Surrogate-model predictions

formula  case  method  result
β-Ga2O3  complex of selenium substituting for oxygen and a Mn_i interstitial  ML-predicted HSE06  fixed-charge binding energy for Se_O(0) + Mn_i(+2) → Se_O–Mn_i(+2) -0.02 eV
zircon-type HfSiO4  one P atom in place of a host Si atom as a nearest neighbour of substitutional C on the Si site  ML-predicted HSE06  energy gain upon C_Si(+1) + P_Si(+1) → C_Si–P_Si(+2) -0.17 eV